| compound | space group | case | theory | lattice thermal conductivity κ_pure of isotopically pure material [W m-1 K-1] |
|---|---|---|---|---|
| Ca8H12Br3Cl | No. 227 | at 300 K | ML-r2SCAN meta-GGA | 3.12 |